A fitted model's guesses for materials that may not exist

Formula & Space group & Theory & Conduction spin splitting [meV] \\
\hline
K3AcAs2O8 & R-3 & ML-r2SCAN + spin-orbit coupling & 0 \\
La2Ba2O7 & Imma & ML-r2SCAN + spin-orbit coupling & 0 \\
AuCsSe4 & C2/c & ML-r2SCAN + spin-orbit coupling & 0 \\
Rb2H6WO10Se & C2/c & ML-r2SCAN + spin-orbit coupling & 0 \\
ScAs3O9 & Cc & ML-r2SCAN + spin-orbit coupling & 0 \\
YLiSeS & Cm & ML-r2SCAN + spin-orbit coupling & 0 \\
HfSeO4 & P21/c & ML-r2SCAN + spin-orbit coupling & 0 \\
Zn3Sc8Mg2O17 & P3 & ML-r2SCAN + spin-orbit coupling & 0 \\
DyHCl2 & P63/mmc & ML-r2SCAN + spin-orbit coupling & 0 \\
SnZn3S2F6 & P-3m1 & ML-r2SCAN + spin-orbit coupling & 0 \\
LaRb3O3 & Imma & ML-r2SCAN + spin-orbit coupling & 0 \\
Pb3Bi3Zr6KCl2O22 & P2 & ML-r2SCAN + spin-orbit coupling & 11 \\